A fitted model's guesses for known or invented materials (not simulated directly)

When GdYWO6 in P1 is calculated with ML-r²SCAN, the Tr(κL)/3 of the isotopically pure material at 300 K (BTE, r2SCAN functional) is 3.8 W/mK.
We ran ML-r²SCAN on the (011̄5) facet of LiMo₃AlO₈ in R3̄m and found that its ionisation energy is 5.23 eV.
When the neutral Co vacancy in CoGe (cobalt monogermanide) in P2₁3 (Co-rich) is calculated with ML-r²SCAN, the energy of formation is 0.22 eV.
We ran ML-r²SCAN+U on Mg₃Fe₅O₈ in R3̄m (at 300 K) and found that its phonon thermal conductivity of the isotopically pure crystal is 12.4 W/mK.